Output of a DFT surrogate (not simulated directly)

| Formula | Space group | Theory | Remark | Result |
|---|---|---|---|---|
| triclinic MgGa2Ag2SnTe7 | P1 | ML-HSE | - | electronic permittivity 8 |
| non-crystalline Sc-doped SiO2 (4 cation % Sc) | - | ML-r²SCAN | a learned potential made the glass | formation energy -2.9 eV/atom |
| non-crystalline Si21.8Al8.3Zr7.5O45.6N16.9 | - | ML-r2SCAN+rVV10 | a learned potential made the glass | density 3.3 g/cm³ |
| rhombohedral Ti8V24GaO16 | R3m | ML-r²SCAN | - | plasma frequency 1.8 eV |